# Output of a DFT surrogate for known or invented materials (not simulated directly)

We ran ML-r²SCAN shifted to the HSE06 gap on Ta₂CsO₅F (I-4m2) and found that its refractive-index anisotropy at 589 nm is 0.078.
When PbSrK₂I₆ (P-4) is calculated with ML-r²SCAN+rVV10 shifted to the HSE06 gap, the refractive-index anisotropy at 589 nm is 0.033.
When RbAuBr2I2 (C2/c) is calculated with ML-r²SCAN+rVV10 shifted to the HSE06 gap, the refractive-index anisotropy at 589 nm is 1.35.
We ran ML-r²SCAN shifted to the HSE06 gap on LiK₂RbH₄ (Cmcm) and found that its refractive-index anisotropy at 589 nm is 0.0078.